# ML estimates for known or invented materials (not first-principles results)

crystal, symmetry, functional, estimated band gap [eV]
rhombohedral AgTeCN, #160, ML-HSE06, 2.6